Calculated results with some random noise added

α-quartz GeO₂, interstitial N diffusion, 3+ charge state / approximate DFT-r2SCAN / migration barrier along [0 0 1]: 1.33 eV
ferroelectric orthorhombic HfO₂, O-site vacancy adjacent to a C-for-O substitution (V_{O}–C_{O}) / approximate DFT-HSE06 / association energy (positive if bound) for (C_{O}–V_{O}) (q = -4) from C_{O} (q = -2) + V_{O} (q = -2): -0.33 eV